Approximate values from a learned model for materials that may not exist.

| Compound | Space group | Method | E_form (SOC) [eV/atom] |
|---|---|---|---|
| CoGa₄Rh₃ | P4/mmm, tetragonal | ML-r2SCAN meta-GGA | -0.6 |